{"compound": "largely disordered BeHf on ZrO₂, with 2 O/nm² at the interface", "method": "ML-r²SCAN", "remark": "a learned potential made the glass", "work of adhesion W_ad for rigid separation [J/m²]": 4.51}
{"compound": "Pt₃W on Al₂O₃", "method": "ML-r²SCAN", "remark": "a learned potential made the glass", "work of adhesion W_ad for rigid separation [J/m²]": 1.47}
{"compound": "NiW on HfO₂", "method": "ML-r²SCAN", "remark": "a learned potential made the glass", "work of adhesion W_ad for rigid separation [J/m²]": 2.43}
{"compound": "La₃Al on ZrO₂", "method": "ML-r²SCAN", "remark": "a learned potential made the glass", "work of adhesion W_ad for rigid separation [J/m²]": 3.66}
{"compound": "crystalline W₃ZrN₄ on ZrO₂", "method": "ML-r²SCAN", "remark": "a learned potential made the glass", "work of adhesion W_ad for rigid separation [J/m²]": 1.60}
{"compound": "crystalline NiFe on ZrO₂", "method": "ML-r²SCAN", "remark": "a learned potential made the glass", "work of adhesion W_ad for rigid separation [J/m²]": 1.81}
{"compound": "largely disordered OsZr on ZrO₂", "method": "ML-r²SCAN", "remark": "a learned potential made the glass", "work of adhesion W_ad for rigid separation [J/m²]": 4.47}
{"compound": "Mn3Ta on amorphous ZrO2", "method": "ML-r²SCAN", "remark": "a learned potential made the glass", "work of adhesion W_ad for rigid separation [J/m²]": 3.31}
{"compound": "crystalline Zr₃WN₄ on HfO₂, with 4.5 O/nm² at the interface", "method": "ML-r²SCAN", "remark": "a learned potential made the glass", "work of adhesion W_ad for rigid separation [J/m²]": 5.02}
{"compound": "Hf on HfSiO₄", "method": "ML-r²SCAN", "remark": "a learned potential made the glass", "work of adhesion W_ad for rigid separation [J/m²]": 2.96}
{"compound": "Hf₃Zn on HfSiO₄", "method": "ML-r²SCAN", "remark": "a learned potential made the glass", "work of adhesion W_ad for rigid separation [J/m²]": 2.48}
{"compound": "crystalline HfN on HfO₂", "method": "ML-r²SCAN", "remark": "a learned potential made the glass", "work of adhesion W_ad for rigid separation [J/m²]": 2.78}
{"compound": "Mo₃La on SiO₂", "method": "ML-r²SCAN", "remark": "a learned potential made the glass", "work of adhesion W_ad for rigid separation [J/m²]": 2.01}
{"compound": "Mg₃Al on ZrO₂", "method": "ML-r²SCAN", "remark": "a learned potential made the glass", "work of adhesion W_ad for rigid separation [J/m²]": 2.02}
{"compound": "Ga₃Ag on SiO₂", "method": "ML-r²SCAN", "remark": "a learned potential made the glass", "work of adhesion W_ad for rigid separation [J/m²]": 0.11}
{"compound": "AlMg on amorphous HfSiO4", "method": "ML-r²SCAN", "remark": "a learned potential made the glass", "work of adhesion W_ad for rigid separation [J/m²]": 1.36}